Predictions of a model fitted to DFT (not simulated directly).

Ba0.5Sr0.5Hf0.25Ti0.75O3/PbHfxGe1−xO3 (x = 0.25) on Ba0.5Sr0.5Sn0.25Ge0.75O3(001)
functional: an ML model of a dielectric-dependent hybrid+SOC
remark: this method failed a lab check
hole barrier from the first layer into the second layer: -0.79 eV

interface between ScCo and ZnTe(110)
functional: ML-DFT-r2SCAN
interfacial energy σ: 0.14 J/m^2

VGa2Si2Sb10O20 [P4/mmm]
functional: ML-r2SCAN+U
shear modulus of elasticity: 29.7 GPa

LaPa(SbO4)2(SO4) [Cc], (010) surface plane
functional: ML-r2SCAN+rVV10
surface formation energy: 0.99 J/m^2

non-crystalline AlPbOxNy (Al:Pb = 80:20, O:N = 48:52)
functional: ML-DFT-r2SCAN
remark: a learned potential made the glass
dielectric constant κ (static): 12.8

strontium tungsten oxide (Sr3W2O9) [R-3c], (01-12) surface plane
functional: ML-DFT-r2SCAN
VBM depth below vacuum: 6.81 eV

tin sulfide (SnS) [Pnma], point defect H_{S}
functional: ML-r2SCAN+rVV10 with HSE06 band edges
remark: further charges may be stable
(+1/0) CTL above the VBM: 0.76 eV

thorium osmium boride (ThOs2B2) [Fddd], (012) surface plane
functional: ML-DFT-r2SCAN
surface formation energy: 2.18 J/m^2

SrAgSeF [P4/nmm], (100) surface plane, from the bulk band edges
functional: ML-DFT-r2SCAN
VBM depth below vacuum: 4.39 eV

amorphous In72Sn16Zr12 oxide
functional: ML-r2SCAN+rVV10
remark: a learned potential made the glass
density ρ: 6.64 g cm⁻³

non-crystalline Zr0.57Y0.43O1.785
functional: ML-r2SCAN+rVV10
remark: a learned potential made the glass
Young's modulus of elasticity: 130 GPa

copper tin sulfide (Cu4SnS4) [Pnma], (001) surface plane
functional: ML-r2SCAN+rVV10
surface formation energy: 0.47 J/m^2

Fm-3m ThN(110) on P-3m1 Ba3MgV2O9(11-20)
functional: ML-r2SCAN+rVV10 with HSE06 band edges
remark: this method failed a lab check
n-type barrier height: 0.08 eV

ordered Cs0.75Na0.25F3 [P-1]
functional: ML-DFT-HSE06
ε_inf: 2.38

V3Ge2P [P4132], neutral P vacancy, P-rich
functional: ML-DFT-r2SCAN
formation energy E_f: 2.38 eV

barium magnesium ruthenium oxide (Ba2MgRuO6) [R-3m]
functional: ML-DFT-r2SCAN
intraband plasma frequency: 0.85 eV